# Approximate values from a learned model for possibly hypothetical materials

Q: What does ML-r2SCAN+rVV10 give for a (0 1 0)-oriented orthorhombic RuOsTe4 surface in P212121?
A: The valence band maximum below the vacuum level is 4.8 eV.

Q: What does ML-r²SCAN give for a (1 0 0)-oriented cubic BaBe(TeO3)2 surface in Pa-3?
A: The valence band maximum below the vacuum level is 5.8 eV.

Task: estimate the ML-r²SCAN result for a (11-23)-oriented rhombohedral Lu3O3Se surface in R-3.
Answer: valence band maximum below the vacuum level 3.1 eV

Task: estimate the ML-r²SCAN result for a (1 0 0)-oriented tetragonal CuMgPS4 surface in I-4.
Answer: valence band maximum below the vacuum level 6.0 eV

Q: What does ML-r²SCAN give for a (0001)-oriented trigonal Na2SrTe2 surface in P-3m1?
A: The valence band maximum below the vacuum level is 3.9 eV.

Task: estimate the ML-r²SCAN result for the (010) surface of CaNbSbO6 in Pna21.
Answer: valence band maximum below the vacuum level 7.2 eV

Q: What does ML-r2SCAN+rVV10 give for a (11-22)-oriented trigonal INbBr6 surface in P312?
A: The valence band maximum below the vacuum level is 6.7 eV.

Task: estimate the ML-r2SCAN+rVV10 result for a (1 0 0)-oriented monoclinic LiCuCl4 surface in C2/c.
Answer: valence band maximum below the vacuum level 7.8 eV

Task: estimate the ML-r²SCAN result for a (1 1 -1)-oriented monoclinic Cu2BeSiTe2Se2 surface in C2.
Answer: valence band maximum below the vacuum level 5.2 eV

Q: What does ML-r²SCAN give for a (0 0 1)-oriented monoclinic Cs2IrO3 surface in P21/c?
A: The valence band maximum below the vacuum level is 2.2 eV.

Q: What does ML-r²SCAN give for a (0001)-oriented trigonal CuBe2AlO4 surface in P-3m1?
A: The valence band maximum below the vacuum level is 4.2 eV.

Task: estimate the ML-r2SCAN+rVV10 result for a (11-20)-oriented hexagonal Ga3AsP2 surface in P63mc.
Answer: valence band maximum below the vacuum level 5.4 eV

Q: What does ML-r²SCAN give for a (3 1 0)-oriented orthorhombic LiAl2TaW2N6 surface in Cmcm?
A: The valence band maximum below the vacuum level is 3.9 eV.

Task: estimate the ML-r2SCAN+U result for a (11-20)-oriented hexagonal LiAlPo3O8 surface in P63mc.
Answer: valence band maximum below the vacuum level 6.0 eV

Task: estimate the ML-r²SCAN result for a (1 2 1)-oriented olivine-type Mg2GeS4 surface.
Answer: valence band maximum below the vacuum level 6.4 eV

Task: estimate the ML-r2SCAN+rVV10 result for a (1 0 -1)-oriented monoclinic YCd4Ga3As4Se4 surface in P21.
Answer: valence band maximum below the vacuum level 5.5 eV